{"formula": "Cd1 Hg3 Se4", "sg": "I-42m, no. 121", "xc": "ML-r²SCAN+rVV10", "remark": "without LO-TO splitting", "top optical phonon [cm⁻¹]": 186}
{"formula": "Fm-3m Rh2P(111) on Cmcm Pd3Te2(110), fit 3", "xc": "ML-r²SCAN+rVV10", "remark": "this method failed a lab check", "work of separation [J/m²]": 2.1}
{"formula": "R-3m LaCuO2(11-20) on F-43m LiAlGe(110)", "xc": "ML-r²SCAN+rVV10 with HSE06 band edges", "valence offset (film less substrate) [eV]": -2.7}
{"formula": "Cl1 H17 N2 O3 S17", "sg": "P-1, no. 2", "xc": "ML-r²SCAN+rVV10", "hole mass [m_e]": 12}
{"formula": "hexagonal Sm(0001) on top of monoclinic Al2O3(100)", "xc": "ML-r²SCAN+rVV10", "remark": "this method failed a lab check", "work of separation [J/m²]": 0.9}
{"formula": "Ba3 Br12 Cu1 O36 Pd2", "sg": "P21/c, no. 14", "xc": "ML-r²SCAN", "remark": "without LO-TO splitting", "top optical phonon [cm⁻¹]": 908}
{"formula": "Nb3Ga on GaAs(110)", "xc": "ML-r²SCAN with HSE06 band edges", "remark": "this method failed a lab check", "electron barrier [eV]": 0.5}
{"formula": "amorphous La0.61Si0.28Ta0.11O1.75", "xc": "ML-r²SCAN", "remark": "a learned potential made the glass", "formation energy [eV/atom]": -3.4}